Estimates for ideal, clean interfaces

| Formula | Functional | Remark | Result |
|---|---|---|---|
| P63/mmc Tc (10-10) on top of Pnma SrCaSi (001) | ML-predicted r2SCAN+rVV10 | this method failed a lab check: work of separation | interface separation energy 2.39 J/m² |
| Cmcm ZrSi (111) on top of P-3m1 SrMg2As2 (10-11) | ML-predicted r2SCAN+rVV10 | this method failed a lab check: work of separation | interface separation energy 1.01 J/m² |
| Al2SiO5 (001) with a Mo (110) overlayer | ML-predicted r2SCAN+rVV10 | this method failed a lab check: a work of adhesion's change between two substrates | work of interfacial separation per unit area 1.47 J/m² |
| Fm-3m TaN(100) on Pm-3m Na3OCl(110) | ML-predicted r2SCAN+rVV10 | this method failed a lab check: work of separation | interface separation energy 0.4 J/m² |
| Fm-3m TiC (100) on top of R-3m Ba3Nb2O8 (0001) | ML-predicted r2SCAN+rVV10 | this method failed a lab check: work of separation | interface separation energy 0.37 J/m² |
| P4/mmm TiAlN2 (110) [rock salt (100)] on top of P6/mmm YCu5 (0001) | ML-predicted r2SCAN+rVV10 | - | interface separation energy 1.8 J/m² |
| Pm-3m TmAu(111) on P-3m1 MgBe2N2(0001) | ML-predicted r2SCAN+rVV10 | this method failed a lab check: work of separation | interface separation energy 1.29 J/m² |
| Fm-3m HoS (100) on top of Fd-3m LuRh2 (100) | ML-predicted r2SCAN+rVV10 | - | interface separation energy 2.3 J/m² |
| R-3m RbHoS2 (0001) on top of Fdd2 Ba3P4 (010) | ML-predicted r2SCAN+rVV10 | - | interface separation energy 0.58 J/m² |
| P42/mnm IrO2(101) on P-31m Ta2N(0001) | ML-predicted r2SCAN+rVV10 | - | interface separation energy 6.3 J/m² |
| I4/m Zr5Te4 (110) on top of Fm-3m PtSn2 (110) | ML-predicted r2SCAN+rVV10 | - | interface separation energy 1.1 J/m² |
| P63/mmc Be (10-10) on top of P-62m Pd2Si (0001) | ML-predicted r2SCAN+rVV10 | - | interface separation energy 3.35 J/m² |
| P63/mmc Os (10-11) on top of Pm-3m FeNi3 (100) | ML-predicted r2SCAN+rVV10 | - | interface separation energy 6 J/m² |
| P63/mmc Tm(10-11) on P4/mmm MnPt(110) | ML-predicted r2SCAN+rVV10 | - | interface separation energy 3.58 J/m² |
| Pm-3m MgPd (110) on top of R-3 Ba2BiSbO6 (10-14) | ML-predicted r2SCAN+rVV10 | this method failed a lab check: work of separation | interface separation energy 1.49 J/m² |
| P6/mmm ThIr5(0001) on Pnnm CrB4(001) | ML-predicted r2SCAN+rVV10 | - | interface separation energy 5.47 J/m² |
| P42/mmc PtS (100) on top of P63/mmc InSe (0001) | ML-predicted r2SCAN+rVV10 | - | interface separation energy 0.67 J/m² |
| Pm-3m SrTiO3(110) on F-43m GaSb(110) | ML-predicted r2SCAN+rVV10 | - | interface separation energy 0.47 J/m² |
| I4/m Zr5Te4 (110) on top of P63/m Si3N4 (10-10) | ML-predicted r2SCAN+rVV10 | this method failed a lab check: work of separation | interface separation energy 1.86 J/m² |
| P6/mmm LaZn5 (10-10) on top of Cmc21 Bi2GeO5 (110) | ML-predicted r2SCAN+rVV10 | this method failed a lab check: work of separation | interface separation energy 2.35 J/m² |
| I41/amd ThCl4(001) on P-3m1 BaMg2P2(10-11) | ML-predicted r2SCAN+rVV10 | - | interface separation energy 0.56 J/m² |
| Pmmn Ag3Sn (001) on top of R-3m GeSb2Te4 (0001) | ML-predicted r2SCAN+rVV10 | this method failed a lab check: work of separation | interface separation energy 0.5 J/m² |
| P-3m1 TiSe2 (0001) on top of Fm-3m PaAs (100) | ML-predicted r2SCAN+rVV10 | - | interface separation energy 1.18 J/m² |
| Pnma HfSi(110) on R-3c LaAlO3(10-14) | ML-predicted r2SCAN+rVV10 | this method failed a lab check: work of separation | interface separation energy 1.92 J/m² |